Estimates for ideal, clean interfaces

ML-r2SCAN+rVV10 gives cubic Pd<sub>3</sub>Sn(110)/hexagonal InGaO<sub>3</sub>(11-20) (remark: this method failed a lab check: work of separation) a work of separation of 1.67 J/m².
ML-r2SCAN+rVV10 predicts that Pnma PbCl2(001) on Fm-3m KCl(100) has a work of separation of 0.27 J/m².
ML-r2SCAN+rVV10 gives monoclinic TaTe<sub>2</sub>(20-1)/tetragonal Hf<sub>3</sub>Si<sub>2</sub>(110) a work of separation of 2.47 J/m².
ML-r2SCAN+rVV10 predicts that tetragonal V<sub>3</sub>S(110)/tetragonal SrNb<sub>4</sub>O<sub>6</sub>(001) has a work of separation of 1.63 J/m².